Surrogate-model predictions

α-Al2O3 [R-3c], complex of C replacing an O atom and a Sb atom occupying an Al site | ML-estimated HSE06 | reaction energy gain for C_O(+6) + Sb_Al(+2) → C_O–Sb_Al(+8) -4.02 eV
monoclinic HfO2, first-neighbour pair formed by La at a site normally held by Hf and the In_Hf substitutional defect | estimated HSE06 (remark: shallow levels aren't counted) | 0/-2 level relative to the VBM 1.31 eV
ZnS, Zn-site Ti with an adjacent Zn vacancy [0], zinc-blende | estimated r2SCAN | migration barrier 1.52 eV
zinc-blende AlAs, mobile interstitial Br in charge state -1 | surrogate r2SCAN | migration enthalpy 1.12 eV
alpha-GaN, nearest-neighbour configuration of Cd on the Ga sublattice and a single Zr atom replacing Ga | ML-predicted HSE06 | binding energy (positive if they attract) (Cd_Ga(0) + Zr_Ga(+1) → Cd_Ga–Zr_Ga(+1)) 0.17 eV
wurtzite ZnO [P63mc], single La atom replacing Zn with interstitial Li as its nearest neighbour | ML-predicted HSE06 | binding energy for E_F pinned at the conduction band's bottom -0.37 eV
HfZrO4 [Pc], B on Zr's site next to B on Zr's site, an ordered alloy | surrogate HSE06 | binding energy for B_Zr(-2) + B_Zr(-2) → B_Zr–B_Zr(-4) 0.67 eV
rutile SnO2, V_O-Cr_i complex | surrogate HSE06 (remark: shallow levels aren't counted) | +2/+1 ionization level above the VBM 2.36 eV
rock-salt MgO, interstitial Be next to interstitial Co | surrogate HSE06 | fixed-charge binding energy (q = +3) -0.58 eV
α-quartz SiO2, nearest-neighbour configuration of interstitial N and a single Sc atom replacing Si | ML-HSE06 (remark: shallow levels aren't counted) | E(0/-1) − E_VBM 4.01 eV
diamond cubic Si [Fd-3m], O_Si-S_Si pair | estimated HSE06 | pair binding energy (O_Si(0) + S_Si(0) → O_Si–S_Si(0)) 2.82 eV
bixbyite Sc2O3, Ni at an interstitial site next to N substituting for O | ML-predicted HSE06 | energy released by the reaction N_O(-1) + Ni_i(0) → N_O–Ni_i(-1) 0.46 eV